ML-r2SCAN meta-GGA predicts that monoclinic CuPd7Se8 (P2/m, no. 10) has a compression modulus of 101 GPa.
ML-r2SCAN+rVV10 gives monoclinic Y3RuBi (P21/m, no. 11) a compression modulus of 64 GPa.
ML-r2SCAN meta-GGA predicts that tetragonal La5Mg10Ga3Rh18 (P4mm, no. 99) has a compression modulus of 114 GPa.
ML-r2SCAN+U gives orthorhombic NaPbGaO4 (Imma, no. 74) a compression modulus of 115 GPa.
ML-r2SCAN+U gives orthorhombic Mn3ReSnO8 (Imma, no. 74) a compression modulus of 140 GPa.
ML-r2SCAN+rVV10 gives AgGaSnO2 (P1) a compression modulus of 73 GPa.
ML-r2SCAN+rVV10 gives BiIrO3 (Fd-3m) a compression modulus of 202 GPa.
ML-r2SCAN meta-GGA predicts that monoclinic ordered Ta1.5Nb1.5Cu2O10 (P21/c, no. 14) has a compression modulus of 195 GPa.
ML-r2SCAN meta-GGA predicts that Ti9V3CoCu3Ni8 (P4/mmm) has a compression modulus of 166 GPa.
ML-r2SCAN+rVV10 gives monoclinic BiNbO3 (P21, no. 4) a compression modulus of 93 GPa.
ML-r2SCAN meta-GGA predicts that tetragonal V4MoSi3 (I4/mcm, no. 140) has a compression modulus of 214 GPa.
ML-r2SCAN meta-GGA predicts that monoclinic BiMoO4 (C2/c, no. 15) has a compression modulus of 113 GPa.